Q: What does ML-r2SCAN+rVV10 with HSE06 band edges give for the W2C(010) [Pbcn]/NaF(100) [Fm-3m] interface (remark: this method failed a lab check)?
A: The Schottky barrier height for electrons is 2.24 eV.

Q: What does ML-DFT (r2SCAN) give for Cs2KRuOF5 [#107]?
A: The clamped-ion permittivity ε_∞ computed with the r2SCAN functional is 2.69.

Q: What does ML-DFT (r2SCAN) give for LaTiGe [I4/mmm]?
A: The ħω_p is 2.08 eV.

Task: estimate the ML-r2SCAN+rVV10 with HSE06 band edges result for the Co(0001) [P63/mmc]/BaAl2O4(0001) [P6322] interface (remark: this method failed a lab check).
Answer: Schottky barrier height for electrons 1.93 eV